amorphous GaInZnOx (Ga:In:Zn = 49:28:23) by ML-r2SCAN+rVV10 (remark: a learned potential made the glass) => density 5.81 g/cm³
Ni0.44P0.32Ga0.24 glass by ML-DFT (r2SCAN) (remark: a learned potential made the glass) => density 6.33 g/cm³
amorphous Te0.55La0.38Zr0.07O1.81 by ML-r2SCAN+rVV10 (remark: a learned potential made the glass) => density 5.64 g/cm³
amorphous Ge40Sb24Se36 by ML-r2SCAN+rVV10 (remark: a learned potential made the glass) => density 5.19 g/cm³
amorphous Ba35P28Mg18Al19 oxide by ML-r2SCAN+rVV10 (remark: a learned potential made the glass) => density 4.00 g/cm³
amorphous Se0.55Hf0.21Ge0.15Ga0.09 by ML-r2SCAN+rVV10 (remark: a learned potential made the glass) => density 6.68 g/cm³
amorphous silicon tungsten oxynitride (W/(Si+W) = 0.16, N/(N+O) = 0.4) by ML-r2SCAN+rVV10 (remark: a learned potential made the glass) => density 3.69 g/cm³
amorphous tungsten aluminum zirconium oxynitride (Al/(W+Al+Zr) = 0.19, Zr/(W+Al+Zr) = 0.15, N/(N+O) = 0.09) by ML-r2SCAN+rVV10 (remark: a learned potential made the glass) => density 5.53 g/cm³
amorphous Zn0.34Ge0.32Hf0.27Ta0.07O1.7 by ML-r2SCAN+rVV10 (remark: a learned potential made the glass) => density 6.53 g/cm³
amorphous Ge0.39Al0.35Te0.18Se0.08 by ML-r2SCAN+rVV10 (remark: a learned potential made the glass) => density 4.58 g/cm³
La0.84B0.11Si0.05 glass by ML-DFT (r2SCAN) (remark: a learned potential made the glass) => density 5.99 g/cm³
amorphous Ge0.44Si0.3Ti0.15Ta0.11O2.06 by ML-r2SCAN+rVV10 (remark: a learned potential made the glass) => density 3.62 g/cm³
amorphous bismuth silicon oxynitride (Si/(Bi+Si) = 0.13, N/(N+O) = 0.29) by ML-r2SCAN+rVV10 (remark: a learned potential made the glass) => density 7.71 g/cm³
amorphous Si0.35P0.3Sn0.26Zn0.09O2.06 by ML-r2SCAN+rVV10 (remark: a learned potential made the glass) => density 3.53 g/cm³
amorphous silicon magnesium oxynitride (Mg/(Si+Mg) = 0.19, N/(N+O) = 0.53) by ML-r2SCAN+rVV10 (remark: a learned potential made the glass) => density 2.82 g/cm³
amorphous Si0.42Se0.36Ge0.19As0.03 by ML-r2SCAN+rVV10 (remark: a learned potential made the glass) => density 3.74 g/cm³